Rough figures, taken from calculations and perturbed at random

With approximate HSE06, we obtain for the complex formed by fluorine on the oxygen site and calcium on the hafnium site in monoclinic HfO2 (remark: the host may rearrange around Ca_Hf–F_O(+1); the host may rearrange around Ca_Hf(0)) a binding energy ((Ca_{Hf}-F_{O})• formed from Ca_{Hf}× + F_{O}•, positive means attraction) of 0.64 eV.